Estimates from a network trained on simulations for possibly hypothetical materials:

## BaNi2Si2 [Cmcm], neutral Si vacancy, Si-rich
ML-r2SCAN meta-GGA results
formation energy: 2.97 eV

## P43212 ZnP2(001) on C2/m Ga4GeO8(001)
ML-r²SCAN+rVV10 with HSE06 band edges results
valence offset (film less substrate): 2.90 eV

## amorphous In17.3Ta10.9Pb9.4O62.5
ML-r²SCAN+rVV10 results
remark: a learned potential made the glass
Young's modulus: 71 GPa

## amorphous Mo69Al31 oxynitride with 74% N
ML-r²SCAN+rVV10 results
remark: a learned potential made the glass
formation energy: -1.22 eV/atom

## Hf2ZrN2 [No. 166]
ML-r2SCAN meta-GGA results
remark: without LO-TO splitting
highest zone-center phonon frequency: 517 cm⁻¹

## SrZnO2 [No. 33]
ML-r2SCAN meta-GGA results
static dielectric constant: 9.7

## AuZn(100) (Pm-3m)/Bi2TeO6(010) (Cmce)
ML-r²SCAN+rVV10 results
remark: this method failed a lab check
work of separation: 2.00 J/m²

## Nd3GaC3 [No. 51], (100) surface plane
ML-r2SCAN meta-GGA results
surface energy: 1.03 J/m²

## P impurity in HCP Co at T = 550 K
ML-r2SCAN meta-GGA results
free energy of segregation to grain boundaries: -0.80 eV

## YHo6Mg2Pd6 [No. 131]
ML-r2SCAN meta-GGA results
plasma frequency: 3.08 eV

## NbPd3(001) (I4/mmm) on top of SrWO4(001) (I4_1/a)
ML-r²SCAN+rVV10 with HSE06 band edges results
remark: this method failed a lab check
electron barrier: 1.19 eV

## Hf0.8B0.2O1.9/MoS2 monolayer insulator-semiconductor interface
ML-r²SCAN with hybrid band edges results
remark: a learned potential made the glass; this method failed a lab check
electron barrier: 2.36 eV

## Zr2BrCl5 [No. 58]
ML-r²SCAN+rVV10 results
formation energy: -2.06 eV per atom

## YZn(111) (Pm-3m)/Si(110) (Fd-3m)
ML-r²SCAN+rVV10 results
remark: this method failed a lab check
work of separation: 2.90 J/m²

## Fr3(TeO3)At [P3]
ML-r2SCAN meta-GGA results
formation energy: -1.52 eV per atom

## ZrN(100) (Fm-3m) on top of In2O3(100) (Ia-3), fit 2
ML-r²SCAN+rVV10 with HSE06 band edges results
remark: this method failed a lab check
electron barrier: -0.49 eV

## Li2Ti4C5 [No. 164], (0001) surface plane
ML-r2SCAN meta-GGA results
work function: 3.02 eV

## PdB [No. 63]
ML-r2SCAN meta-GGA results
resistivity at 300 K: 12.3 μΩ cm

## Pbcn W2C(010) on Pnma Ca2Si(001)
ML-r²SCAN+rVV10 results
remark: this method failed a lab check
work of separation: 2.80 J/m²

## N-terminated Ti3AlN(111) (antiperovskite structure)/Sb(0001) interface
ML-r²SCAN+rVV10 results
remark: this method failed a lab check
work of separation: 1.03 J/m²

## Ba2Pu2Mn2V2O13 [No. 2], (01-1) surface plane, from the bulk band edges
ML-r2SCAN meta-GGA results
ionization potential: 4.67 eV

## Hf5ON4 [No. 8]
ML-r2SCAN meta-GGA results
resistivity at 300 K: 39.5 μΩ cm

## HgCd2S3 [No. 36], (100) surface plane, from the bulk band edges
ML-HSE06 hybrid DFT results
ionization potential: 6.45 eV

## AlGaAs (6.25% Al)/InAlAs (50% In) heterojunction, (110) orientation, at the in-plane lattice constant of InP
ML-HSE06 + SOC results
remark: this method failed a lab check
electron barrier from the first layer into the second: 0.44 eV

## PbLaAuSe2S [No. 63]
ML-r²SCAN and r²SCAN+rVV10 results
electronic permittivity: 10.1

## BaCu2GeS4 [No. 152], N substituting for S (NS)
an ML model of the study of a defect (r²SCAN, against HSE06's band edges) results
remark: further charges may be stable
defect's formation energy in mid-gap, under the growth that favours it: 2.40 eV

## C18H22MgO14 [No. 2]
ML-r²SCAN+rVV10 results
formation energy: -0.70 eV per atom

## La8Sn4HfN3 [P-3m1]
ML-r2SCAN meta-GGA results
resistivity at 300 K: 96 μΩ cm

## LiAlCl4 [I41/a]
ML-r2SCAN meta-GGA results
remark: without LO-TO splitting
highest zone-center phonon frequency: 514 cm⁻¹

## amorphous Zn66Ga20Sn14 oxide
ML-r²SCAN+rVV10 results
remark: a learned potential made the glass
formation energy: -1.69 eV/atom

## Fm-3m Rh(110) on R-3m ScAlCO(10-11)
ML-r²SCAN+rVV10 results
remark: this method failed a lab check
work of separation: 2.94 J/m²

## Ga2O3(0001) (corundum structure)/K(110) interface
ML-r²SCAN+rVV10 results
remark: this method failed a lab check
work of separation: 1.22 J/m²